Crystal; Space group; System; Method; Remark; E_form at the VBM (q = +1) [eV]
MgHgSe2; P-4m2; La on Hg's site, in the growth that favours it most; ML-r²SCAN+rVV10 with HSE06 band edges; further charges may be stable; 0.26
Zn₃POSe₃; Cm, no. 8; H interstitial, at the defect's most favorable μ limit; ML-r²SCAN with HSE06 band edges; further charges may be stable; 0.20
La₄Zr₃O₁₂; P1, no. 1; H interstitial, at the defect's most favorable μ limit; ML-r²SCAN with HSE06 band edges; further charges may be stable; -2.19
melilite-type Ba₂MgGe₂O₇; -; N replacing O, at the defect's most favorable μ limit; ML-r²SCAN with HSE06 band edges; further charges may be stable; 1.95
MgBeSiGeAs₄; P1̄, no. 2; As monovacancy, at the defect's most favorable μ limit; ML-r²SCAN with HSE06 band edges; further charges may be stable; 1.91
Bi₄SnTe₇; P3̄m1, no. 164; Bi monovacancy, at the defect's most favorable μ limit; ML-r²SCAN+rVV10 with HSE06 band edges; further charges may be stable; 1.06
hafnium(IV) sulfide; R3̄m, no. 166; F replacing S, at the defect's most favorable μ limit; ML-r²SCAN+rVV10 with HSE06 band edges; further charges may be stable; -0.73
ilmenite-type calcium metastannate; -; Sb replacing Sn, at the defect's most favorable μ limit; ML-r²SCAN with HSE06 band edges; further charges may be stable; -3.19
hexagonal magnesium boronitride; -; Nd replacing Mg, at the defect's most favorable μ limit; ML-r²SCAN with HSE06 band edges; further charges may be stable; -0.63
BaAl₂(P₂O₇)₂; P1̄, no. 2; Cl replacing O, at the defect's most favorable μ limit; ML-r²SCAN with HSE06 band edges; further charges may be stable; -1.45
gamma-tantalum oxide nitride; -; C replacing N, at the defect's most favorable μ limit; ML-r²SCAN with HSE06 band edges; further charges may be stable; 2.03
gallium monoselenide; R3m, no. 160; H replacing Se, at the defect's most favorable μ limit; ML-r²SCAN+rVV10 with HSE06 band edges; further charges may be stable; 1.84
ordered Cd₀.₅Zn₀.₅Se; P4̄m2, no. 115; Si replacing Cd, at the defect's most favorable μ limit; ML-r²SCAN+rVV10 with HSE06 band edges; further charges may be stable; 0.31
SrCaP2; P-62m; O on P's site, in the growth that favours it most; ML-r²SCAN+rVV10 with HSE06 band edges; further charges may be stable; 2.25
ZnSr3F8; Pm-3m; S on F's site, in the growth that favours it most; ML-r²SCAN with HSE06 band edges; further charges may be stable; 0.15
CsNdS2; R-3m; N on S's site, in the growth that favours it most; ML-r²SCAN+rVV10 with HSE06 band edges; further charges may be stable; 1.50
LiBaB3S6; Cc; interstitial S, in the growth that favours it most; ML-r²SCAN+rVV10 with HSE06 band edges; further charges may be stable; 0.37
Rb3Al2As3; P21/m; Ba on Rb's site, in the growth that favours it most; ML-r²SCAN+rVV10 with HSE06 band edges; further charges may be stable; -0.59
Ti₃Sn₇O₂₀; Cmmm, no. 65; Sb replacing Sn, at the defect's most favorable μ limit; ML-r²SCAN with HSE06 band edges; further charges may be stable; -3.04
Li₄CaP₂; R3̄m, no. 166; interstitial Li, at the defect's most favorable μ limit; ML-r²SCAN with HSE06 band edges; further charges may be stable; -0.53
CdZnS2; Pna21; In on Cd's site, in the growth that favours it most; ML-r²SCAN with HSE06 band edges; further charges may be stable; -1.65
barium zinc fluoride; Cmc2₁, no. 36; H interstitial, at the defect's most favorable μ limit; ML-r²SCAN with HSE06 band edges; further charges may be stable; -2.68
KAs; P6̄2m, no. 189; Te replacing As, at the defect's most favorable μ limit; ML-r²SCAN+rVV10 with HSE06 band edges; further charges may be stable; 0.97
BaYCuSe₃; Cmcm, no. 63; Mg replacing Cu, at the defect's most favorable μ limit; ML-r²SCAN+rVV10 with HSE06 band edges; further charges may be stable; -0.55